Y4Ni3Ga (space group Pmm2), Va_{Ga}^{0} defect, Ga-rich limit by ML-r²SCAN => defect formation energy 1.9 eV
ZnZrNb2O8 (space group P2), Al_{Zn} defect by ML-r2SCAN with HSE06 band edges (remark: further charges may be stable) => (+/0) thermodynamic transition level above the valence band edge 4.1 eV
amorphous Al55Zr32La13 oxynitride with 13% N by ML-r2SCAN+rVV10 (remark: a learned potential made the glass) => energy of formation ΔEf -3.2 eV/atom
Li4Fe3GaO8 (space group P-4m2) by ML-r2SCAN+U => bulk modulus 140 GPa
SrMg4O5 (space group P21/m), (101) surface plane by ML-r²SCAN => surface energy γ 0.8 J/m²
tetragonal Ca4Bi2O(001) on top of cubic KHgF3(100) by ML-r2SCAN+rVV10 with HSE06 band edges => valence band offset Ev(film) − Ev(substrate) 2.7 eV
tetragonal Zn2TiO4, C_{O} defect by ML-r2SCAN with HSE06 band edges (remark: further charges may be stable) => (+/0) thermodynamic transition level above the valence band edge 2.4 eV
CuAlSnS4 (space group Imma), (011) surface plane, from the bulk band edges by ML-r2SCAN+rVV10 => IP 5.7 eV
CsCaPSe4 (space group P21/m) by ML-r2SCAN+rVV10 => predicted VBM–CBM gap 1.9 eV
Na2B2S7 (space group P4212) by ML-r²SCAN => predicted VBM–CBM gap 2.8 eV
Na4Cu2As5Rh2F2 (space group P21), Va_{Na}^{0} defect, Na-rich limit by ML-r2SCAN+rVV10 => defect formation energy 2.3 eV
amorphous Ge-Te-In (41 at.% Te and 11 at.% In, balance Ge) by ML-r²SCAN (remark: a learned potential made the glass) => low-frequency dielectric constant 29
Pb2Mg3Ge2Si3N10 (space group Pmc21), carriers: electrons by ML-HSE06 with spin-orbit coupling where it matters => CBM effective mass 0.5 mₑ
amorphous Te-Sb-Ge (34 at.% Sb and 17 at.% Ge, balance Te) by ML-r2SCAN+rVV10 (remark: a learned potential made the glass) => Young's modulus 24 GPa
Sr3ScP3 (space group P21/c) by ML-r2SCAN+rVV10 => mh* 3.2 mₑ
Sr2NiIrO6 (space group P4/n) by ML-r2SCAN+U => formation energy -2.0 eV/atom
amorphous Si57Ta38La5 oxide by ML-r²SCAN (remark: a learned potential made the glass) => per-atom formation energy -3.0 eV/atom
Cr in Mo at 450 K by ML-r²SCAN => grain-boundary segregation free energy ΔG_seg -0.4 eV
SrSiP2 (space group P41212), P on Sr's site by ML-DD-RSH-CAM (remark: further charges may be stable) => acceptor ionization energy (0/−) 1.0 eV
ScAuAl2 (space group Cmcm) by ML-r²SCAN => shear modulus 60 GPa
Ba9Mg14Ga14SN30 (space group Ima2) by ML-r²SCAN (remark: without LO-TO splitting) => highest Γ-point phonon frequency 751 1/cm
SnHfVO6 (space group P42nm) by ML-r2SCAN+U and HSE06 => electronic dielectric constant 5.0
amorphous Ta60Ge20Sr20 oxide by ML-r²SCAN (remark: a learned potential made the glass) => predicted electronic gap counting tail states 3.8 eV
Ta2CSb2 (space group P-3m1), (0001) surface plane by ML-r²SCAN => work function φ 4.5 eV